According to ML-r²SCAN, ZrNi2Ga on InP(001) has an interfacial energy γ of -0.13 J/m^2.

At the ML-r²SCAN level, the Rh₂Si/AlSb(001) contact shows an interfacial energy γ of 0.47 J/m^2.

At the ML-r²SCAN level, ZrH on Ge(111) shows an interfacial energy γ of -0.43 J/m^2.

At the ML-r²SCAN level, the PdCu₃/InP(001) contact shows an interfacial energy γ of 0.52 J/m^2.

At the ML-r²SCAN level, the HfGe₂/AlGaN₂(000-1) contact shows an interfacial energy γ of 0.54 J/m^2.

At the ML-r²SCAN level, the AuGa/CdSe(000-1) contact shows an interfacial energy γ of 0.45 J/m^2.

At the ML-r²SCAN level, the Ti₂AlC/Si(001) contact, with interfacial As shows an interfacial energy γ of 0.04 J/m^2.

At the ML-r²SCAN level, the ScIr₂/AlAs(110) contact shows an interfacial energy γ of 0.47 J/m^2.

At the ML-r²SCAN level, α-FeSi2 on ZnO(0001) shows an interfacial energy γ of -2.08 J/m^2.

At the ML-r²SCAN level, the ZrZn₂/InAlAs₂(110) contact shows an interfacial energy γ of 0.36 J/m^2.

According to ML-r²SCAN, HfRh on AlSb(110) has an interfacial energy γ of 0.23 J/m^2.

At the ML-r²SCAN level, the Yb₃Si₅/F-terminated diamond(111) contact shows an interfacial energy γ of -5.13 J/m^2.

According to ML-r²SCAN, RuO2 on F-terminated diamond(110) has an interfacial energy γ of -4.31 J/m^2.

According to ML-r²SCAN, the Hf₂Si/InAs(001) contact has an interfacial energy γ of 0.38 J/m^2.

According to ML-r²SCAN, the RuB₂/Cd₂SeTe(001) contact has an interfacial energy γ of 1.58 J/m^2.

According to ML-r²SCAN, the RuO₂/F-terminated diamond(001) contact has an interfacial energy γ of -3.53 J/m^2.